# Surrogate-model predictions for materials that may not exist (not simulated directly)

At the ML-r2SCAN+rVV10 with HSE06 band edges level, a niobium dopant on a tungsten site in FeWSe4 [P-6m2] (growth conditions giving the lowest defect formation energy) (remark: further charges may be stable) shows a formation energy in the -1 charge state with the Fermi level at the valence band maximum of 0.4 eV.
According to ML-r2SCAN meta-GGA, YSbF8 [P2_1/m] (for T = 300 K) has a 100 × τ_4ph⁻¹/τ_total⁻¹ for heat-carrying modes of 18.